Estimated by a model fitted to DFT

| Compound | Functional | W$_{sep}$ [J/m²] |
|---|---|---|
| Nb$_{4}$O$_{5}$(201) [P4$_{2}$/nmc]/V$_{3}$Si(111) [Pm-3n] interface | ML-estimated r2SCAN+rVV10 | 3.3 |